{"formula": "Fe5HfNb4", "sg": "P4/mmm", "xc": "ML-r2SCAN", "reflectance (633 nm) [%]": 55.8}
{"formula": "Ca3PdZn3", "sg": "C2/m", "xc": "ML-r2SCAN", "reflectance (633 nm) [%]": 69.2}
{"formula": "IrTa2V", "sg": "Ama2", "xc": "ML-r2SCAN", "reflectance (633 nm) [%]": 65.1}
{"formula": "CrIn2La8", "sg": "C2/m", "xc": "ML-r2SCAN", "reflectance (633 nm) [%]": 62.3}
{"formula": "ErPdRu2", "sg": "Cmcm", "xc": "ML-r2SCAN", "reflectance (633 nm) [%]": 63.7}
{"formula": "As2PtSb3Zr6", "sg": "C2/m", "xc": "ML-r2SCAN", "reflectance (633 nm) [%]": 46.9}
{"formula": "AuCo", "sg": "P2_13", "xc": "ML-r2SCAN", "reflectance (633 nm) [%]": 65.3}
{"formula": "SnTbTe", "sg": "P4/nmm", "xc": "ML-r2SCAN+rVV10", "reflectance (633 nm) [%]": 39.2}
{"formula": "C2Ir6Sb3", "sg": "I4/mmm", "xc": "ML-r2SCAN", "reflectance (633 nm) [%]": 54.3}
{"formula": "AlAs3Ba2Rh4", "sg": "P6_3mc", "xc": "ML-r2SCAN", "reflectance (633 nm) [%]": 49.9}
{"formula": "Cu12Ir6Sn3Ta4", "sg": "Pmm2", "xc": "ML-r2SCAN", "reflectance (633 nm) [%]": 54.4}
{"formula": "IrPdVSn", "sg": "F-43m", "xc": "ML-r2SCAN", "reflectance (633 nm) [%]": 47.8}
{"formula": "Lu3NZn", "sg": "Pnma", "xc": "ML-r2SCAN", "reflectance (633 nm) [%]": 47.9}
{"formula": "BeCu4", "sg": "I4/mmm", "xc": "ML-r2SCAN", "reflectance (633 nm) [%]": 87.8}
{"formula": "Sc2ZnAl", "sg": "Fm-3m", "xc": "ML-r2SCAN", "reflectance (633 nm) [%]": 57.2}
{"formula": "Bi2SnTi6", "sg": "P-62m", "xc": "ML-r2SCAN", "reflectance (633 nm) [%]": 50.2}